BaAg$_2$SnSe$_4$ (Ama2) by ML-GW (G₀W₀@HSE06) → predicted electronic band gap 1.99 eV
melt-quenched amorphous Ge$_{58}$Te$_{36}$Se$_6$ by an ML model of a learned potential → mass density 5.20 g cm⁻³
NdTaO$_4$ (Cmc2$_1$) by ML-r2SCAN meta-GGA → shear modulus 75 GPa
Y3Lu4Mn2Ge3Mo6O32 (P2/c) by ML-r2SCAN+U → effective hole mass 9.1 mₑ
ScIn2Te4 (R-3m), (0001) surface by ML-r2SCAN meta-GGA → work function φ 3.92 eV
P213 PtAl(100) on P63mc CdS(0001)B, fit 2 by ML-r2SCAN+rVV10 (remark: this method failed a lab check) → W$_{sep}$ 1.33 J m⁻²
Sc4S3 (P4/mmm), (201) surface by ML-r2SCAN meta-GGA → γ$_{surf}$ 0.83 J m⁻²
BaBeCl$_4$ (Cmc2$_1$), native chlorine interstitial by ML-r2SCAN with HSE06 band edges (remark: further charges may be stable) → donor level (0/1+) above E$_v$ 1.85 eV
Si19S8 (R3c) by ML-r2SCAN meta-GGA → m$_e$* 0.62 mₑ
Cu$_4$Pd (I4/mmm) by ML-r2SCAN meta-GGA → ΔH$_f$ -0.06 eV atom⁻¹
Ca2Se2Zn (C2/c) by ML-HSE06 hybrid DFT → predicted electronic band gap 1.70 eV
V$_9$ON$_8$ (P$\bar{6}$m2) by ML-r2SCAN meta-GGA → predicted electronic band gap 0.00 eV
amorphous Zr0.7Si0.3O2 on GaP by ML-r2SCAN with hybrid band edges, after melting in r2SCAN (remark: this method failed a lab check) → conduction band step from GaP to Zr$_{0.7}$Si$_{0.3}$O$_2$ 1.45 eV
Sr$_2$PO$_3$N (Pnma), lithium substitutional on strontium, Δμ at the growth limit of lowest defect ΔH$_f$ by ML-r2SCAN with HSE06 band edges (remark: further charges may be stable) → formation energy with the Fermi level at midgap 1.05 eV
Ra4TeSe2S (P1) by ML-r2SCAN+rVV10 → ΔH$_f$ -2.17 eV atom⁻¹
cubic TaC (100)/tetragonal Si$_3$Ge (112) [diamond structure (110)] by ML-r2SCAN+rVV10 with HSE06 band edges (remark: this method failed a lab check) → Schottky barrier height for electrons 0.64 eV